Crystal  Theory  Remark  Zero-frequency dielectric constant
amorphous Si71Mg29 oxynitride with 34% N  ML-r2SCAN meta-GGA  a learned potential made the glass  7.41